Estimates, from a fitted model

For each compound: ML-estimated a-axis lattice constant [angstroms]; ML-estimated enthalpy of formation ΔH_f [eV/atom]; ML-estimated volume modulus [gigapascals]; ML-estimated thermal conductivity [W/(m K)]
La₃SnN₀.₉₃O₀.₀₃₈₈Ge₀.₀₀₁₂ [Pm3̄m]: 5.101 -1.2 72 13.8
Ni₃CaP₇ [R3̄c]: 8.76 -0.53 121 6.9
Mg₀.₄Zn₀.₆F₂ [P4₂/mnm]: 4.680 -3.1 98 6.8
GdTeAsO [P4/nmm]: 4.081 -2.0 55 2.28
YMgAg₀.₉₄Pd₀.₀₆ [P6̄2m]: 8.12 -0.32 60 15.5
PdCu₂V [R3̄m]: 3.824 -0.08 162 22.2
Y₁.₈₉Zn₀.₁₁Ru₂O₇ [Fd3̄m]: 10.51 -2.5 196 3.98
CoAgS₂ [P4/nmm]: 3.738 -0.38 82 3.95
La0.1Ti0.9O2 [I41/amd]: 4.716 -3.3 171 3.58
FeGa₇F₂ [P4/mnc]: 7.02 -0.79 77 7.3
TlAs [Pm3̄m]: 5.208 0.00 48.5 11.4
Sr5Rh3ClO12 [P63]: 9.01 -2.1 99 1.63
KB₃O₂NH₂ [P4̄2₁m]: 8.79 -1.4 21.3 2.58
HgAl₃ [Pm3̄m]: 4.162 -0.03 71 56
HgSbSe₃ [R3̄]: 6.93 -0.22 29.0 0.57
Ir₅TiSc₂Si₂ [P4/mbm]: 8.76 -1.0 233 9.7